Estimated by a model fitted to DFT

| crystal | functional | work of interfacial separation [J/m²] |
|---|---|---|
| V3Si(100) on top of LiZn(100) | ML-predicted r²SCAN+rVV10 | 2.5 |
| NbGe2(10-10) on top of Cu15Si4(110) | ML-predicted r²SCAN+rVV10 | 3.1 |
| Ni3Si(111) on top of TaNi3(001) | ML-predicted r²SCAN+rVV10 | 4.9 |
| Pm-3m BaSnO3(100) on R-3m GaGeTe(0001) | ML-predicted r²SCAN+rVV10 | 0.4 |